{"formula": "amorphous gallium titanium oxide (Ti/(Ga+Ti) = 0.23)", "xc": "ML-DFT-r2SCAN", "remark": "a learned potential made the glass", "predicted E_gap (incl. tail states) [eV]": 3.21}
{"formula": "amorphous Sb48Al23Mg19Ta10 oxide", "xc": "ML-DFT-r2SCAN", "remark": "a learned potential made the glass", "predicted E_gap (incl. tail states) [eV]": 3.03}
{"formula": "a-Al–Sb–Se (8 at.% Al, 50 at.% Sb and 42 at.% Se)", "xc": "ML-r2SCAN+D3", "remark": "a learned potential made the glass", "predicted band gap excluding tail states [eV]": 1.23}
{"formula": "amorphous Si38Al33Sr18Ti11 oxide", "xc": "ML-DFT-HSE06", "remark": "a learned potential made the glass", "predicted E_gap (incl. tail states) [eV]": 4.79}
{"formula": "amorphous As48Te10S39Se3", "xc": "ML-r2SCAN+D3", "remark": "a learned potential made the glass", "predicted band gap excluding tail states [eV]": 1.64}
{"formula": "a-Y-Si-O-N (cation ratio Y:Si = 68:32, N/(N+O) = 0.28)", "xc": "ML-DFT-r2SCAN", "remark": "a learned potential made the glass", "predicted E_gap (incl. tail states) [eV]": 3.26}
{"formula": "amorphous As38Sb17Se26S19", "xc": "ML-DFT-HSE06", "remark": "a learned potential made the glass", "predicted band gap excluding tail states [eV]": 2.01}
{"formula": "a-Si–As–Se (15 at.% Si, 13 at.% As and 72 at.% Se)", "xc": "ML-r2SCAN+D3", "remark": "a learned potential made the glass", "predicted band gap excluding tail states [eV]": 1.89}
{"formula": "amorphous Si55Al37Ta8 oxide", "xc": "ML-DFT-HSE06", "remark": "a learned potential made the glass", "predicted E_gap (incl. tail states) [eV]": 5.37}
{"formula": "amorphous Si67Sr23Ti10 oxynitride with 7% N", "xc": "ML-DFT-HSE06", "remark": "a learned potential made the glass", "predicted E_gap (incl. tail states) [eV]": 4.03}
{"formula": "a-Ge–Si–Se–S (32 at.% Ge, 10 at.% Si, 16 at.% Se and 42 at.% S)", "xc": "ML-DFT-HSE06", "remark": "a learned potential made the glass", "predicted band gap excluding tail states [eV]": 2.53}
{"formula": "amorphous Ge23Si9Te68", "xc": "ML-r2SCAN+D3", "remark": "a learned potential made the glass", "predicted band gap excluding tail states [eV]": 0.98}
{"formula": "amorphous silicon aluminum oxide (Al/(Si+Al) = 0.04)", "xc": "ML-DFT-HSE06", "remark": "a learned potential made the glass", "predicted E_gap (incl. tail states) [eV]": 6.26}
{"formula": "amorphous Si57Ta39Y4 oxide", "xc": "ML-DFT-r2SCAN", "remark": "a learned potential made the glass", "predicted E_gap (incl. tail states) [eV]": 4.00}
{"formula": "a-La-Si-Ti-O-N (cation ratio La:Si:Ti = 52:39:9, N/(N+O) = 0.28)", "xc": "ML-DFT-HSE06", "remark": "a learned potential made the glass", "predicted E_gap (incl. tail states) [eV]": 3.83}
{"formula": "a-Si-Sr-Ta-O-N (cation ratio Si:Sr:Ta = 51:37:12, N/(N+O) = 0.18)", "xc": "ML-DFT-r2SCAN", "remark": "a learned potential made the glass", "predicted E_gap (incl. tail states) [eV]": 3.30}
{"formula": "amorphous Ge10As12Te49Se29", "xc": "ML-r2SCAN+D3", "remark": "a learned potential made the glass", "predicted band gap excluding tail states [eV]": 1.16}
{"formula": "a-Si-Al-Ta-O-N (cation ratio Si:Al:Ta = 50:42:8, N/(N+O) = 0.21)", "xc": "ML-DFT-r2SCAN", "remark": "a learned potential made the glass", "predicted E_gap (incl. tail states) [eV]": 3.24}
{"formula": "a-Si-Mg-O-N (cation ratio Si:Mg = 68:32, N/(N+O) = 0.14)", "xc": "ML-DFT-r2SCAN", "remark": "a learned potential made the glass", "predicted E_gap (incl. tail states) [eV]": 3.68}
{"formula": "amorphous La48Si44Ti8 oxynitride with 35% N", "xc": "ML-DFT-HSE06", "remark": "a learned potential made the glass", "predicted E_gap (incl. tail states) [eV]": 3.74}
{"formula": "amorphous Sr69Sc17Ti10Si4 oxide", "xc": "ML-DFT-r2SCAN", "remark": "a learned potential made the glass", "predicted E_gap (incl. tail states) [eV]": 3.34}
{"formula": "a-Ga–Ge–Si–Se (14 at.% Ga, 15 at.% Ge, 14 at.% Si and 57 at.% Se)", "xc": "ML-r2SCAN+D3", "remark": "a learned potential made the glass", "predicted band gap excluding tail states [eV]": 1.89}
{"formula": "a-Sn–Si–Se (40 at.% Sn, 18 at.% Si and 42 at.% Se)", "xc": "ML-r2SCAN+D3", "remark": "a learned potential made the glass", "predicted band gap excluding tail states [eV]": 1.39}
{"formula": "amorphous Al56La19Sr17Si8 oxide", "xc": "ML-DFT-HSE06", "remark": "a learned potential made the glass", "predicted E_gap (incl. tail states) [eV]": 5.21}